Surrogate-model predictions

Formula, Space group, Case, Functional, Remark, Result
corundum (aluminium oxide), -, boron–beryllium complex (B_Al–Be_Al), surrogate HSE06 hybrid DFT, shallow levels aren't counted, transition level above valence band (+2/+1) 0.6 eV
wurtzite aluminium nitride, -, tin–vacancy complex (Sn_Al–V_Al), estimated HSE06 hybrid DFT, shallow levels aren't counted, transition level above valence band (-1/-2) 2.4 eV
elemental silicon-I, -, palladium–silicon complex (Pd_Si–Si_i), ML-estimated HSE06 hybrid DFT, shallow levels aren't counted, transition level above valence band (+1/0) 0.49 eV
monoclinic hafnium dioxide, -, barium–lithium complex (Ba_Hf–Li_Hf), estimated HSE06 hybrid DFT, shallow levels aren't counted, transition level above valence band (0/-1) 0.98 eV
cubic diamond (carbon), -, substitutional silicon neighboring substitutional vanadium, estimated HSE06 hybrid DFT, shallow levels aren't counted, transition level above valence band (0/-1) 3.92 eV
4H-SiC, P63mc, P on C's site next to interstitial Fe, estimated HSE06 hybrid DFT, shallow levels aren't counted, transition level above valence band (+2/+1) 1.48 eV
hexagonal lanthanum(III) oxide, P-3m1, potassium–phosphorus complex (K_La–P_La), ML-estimated HSE06 hybrid DFT, shallow levels aren't counted, transition level above valence band (+2/0) 1.07 eV
bromellite (beryllium monoxide), -, copper–titanium complex (Cu_Be–Ti_Be), estimated HSE06 hybrid DFT, shallow levels aren't counted, transition level above valence band (+2/+1) 2.36 eV
wurtzite zinc monoxide, P63mc, sodium–strontium complex (Na_Zn–Sr_Zn), ML-estimated HSE06 hybrid DFT, shallow levels aren't counted, transition level above valence band (0/-1) 0.2 eV
m-zirconium oxide, -, barium–iodine complex (Ba_Zr–I_O), ML-estimated HSE06 hybrid DFT, shallow levels aren't counted, transition level above valence band (+4/+3) 0.22 eV
β-Ga2O3, C2/m, Sc on Ga's site next to a vacancy of Ga, ML-estimated HSE06 hybrid DFT, shallow levels aren't counted, transition level above valence band (-1/-2) 2 eV
diamond-cubic Ge, Fd-3m, F on Ge's site next to In on Ge's site, ML-predicted HSE06 hybrid DFT, shallow levels aren't counted, transition level above valence band (+1/0) 0.37 eV